Rough figures, taken from calculations and perturbed at random

{"compound": "orthorhombic HfO₂", "space_group": "Pca2₁", "system": "complex of lanthanum on the hafnium site and fluorine on the oxygen site", "method": "approximate HSE06 hybrid DFT", "remark": "the host may rearrange around F_O–La_Hf(+2)", "transition level above valence band (+2/+1) [eV]": 1.06}